ML estimates for materials that may not exist (not simulated directly).

At the ML-HSE level, MnKCsAs₂O₆ in P2₁ shows an estimated electronic band gap of 4.46 eV.
At the ML-HSE06 on a learned potential's paths level, O vacancy migration in hafnium zirconate in P4̄m2 (ion charge: -2, path: the easiest) shows an E_mig of 0.31 eV.
According to ML-r²SCAN, Co₅Rh₆W in Cmmm has an estimated electronic band gap of 0.00 eV.
According to ML-r2SCAN+rVV10, the (103) surface plane of Ca₄P₂S in I4₁/amd has a surface formation energy of 0.83 J/m².
According to an ML model of the study of adsorption in HSE06+D4 (starting from r2SCAN's structures), the (012) surface plane of PdAg₃₂Ga₂₄Mg₇ in Pmmm has an adsorption energy E_ads of H₂O calculated using HSE06 with the D4 dispersion correction of -0.73 eV.
According to ML-r2SCAN+rVV10, a two-layer SiS₂ slab (remark: this method failed a lab check) has a reversible work of separation per unit interface area of 0.232 J/m².
At the ML-r²SCAN level, Se in Mo at 500 K shows a Gibbs free energy of grain boundary segregation of -1.50 eV.
At the ML-r2SCAN with HSE06 band edges level, NbB2 on H-terminated diamond(001) (remark: this method failed a lab check) shows an electron barrier height of 4.90 eV.